Task: estimate the ML-optB88-vdW result for MnGaCoIr₅ [Pm3̄m].
Answer: formation energy -0.11 eV per atom

Task: estimate the ML-r2SCAN+rVV10 result for AgNb₆S₈ [P6̄].
Answer: formation energy -1.20 eV per atom

Q: What does ML-DFT (r2SCAN) give for ReMnB₄ [P6̄m2]?
A: The formation energy is -0.28 eV per atom.

Task: estimate the ML-DFT (r2SCAN) result for Y₂TaNbAu₂ [Pnma].
Answer: formation energy -0.40 eV per atom